Machine-learning estimates for known or invented materials (not first-principles results).

ML-r2SCAN+rVV10 run on Cu3Au(111) on Y2SiO5(001) (X2 oxyorthosilicate structure) (remark: this method failed a lab check) finished: interfacial work of separation = 0.9 J/m2
ML-r2SCAN+rVV10 run on amorphous Sb19As21Te53Se7 (remark: a learned potential made the glass) finished: formation energy per atom = 0.1 eV atom⁻¹
an ML model of a learned potential run on non-crystalline Sc–Ge–O–N (24.8 at.% Sc, 15.2 at.% Ge, 44.3 at.% O and 15.6 at.% N) finished: mass density (ρ) = 4.0 g/cm3
ML-DFT (r2SCAN) run on MnAl3Sn9Pd40Au (C2/m) finished: direction-averaged coefficient of linear thermal expansion (CLTE) at 300 K = 13 ×10⁻⁶ K⁻¹